Learned estimates of DFT results for materials that may not exist:

At the ML-r²SCAN+rVV10 level, Tl2KBr3 (I4/m) shows an effective mass of electrons of 0.54 m_0. According to ML-DFT-r2SCAN, Mo2C (Pn-3m) has a shear elastic modulus of 123 GPa. According to ML-r²SCAN with HSE06 band edges, ZrB12 in contact with GaAs(100) (remark: this method failed a lab check) has an Ec − EF at the interface of 0.45 eV. According to ML-r²SCAN+rVV10, ordered Na6TcI4.5Cl4.5 (C2/c) has an effective mass of electrons of 15.0 m_0. According to ML-DFT-r2SCAN, AmPrRa2O6 (Fm-3m) has an effective mass of electrons of 13.0 m_0. According to ML-DFT-r2SCAN, amorphous In–Zn–Sn–O (29.2 at.% In, 8.6 at.% Zn, 3.3 at.% Sn and 58.9 at.% O) (remark: a learned potential made the glass) has a static relative permittivity εr of 15.6. According to ML-r²SCAN+rVV10, HgIn14Ca7S3O28 (P1) has a shear elastic modulus of 41.9 GPa. According to ML-r²SCAN+rVV10, monolayer PbI2 on RuO2(110) has a work per unit area to rigidly separate the interface of 0.29 J m-2.